Surrogate-model predictions

Task: estimate the ML-predicted r2SCAN+rVV10 result for P63/mmc Ti2AlN(0001) on Fm-3m Pd(110).
Answer: ideal work of separation 5.39 J/m^2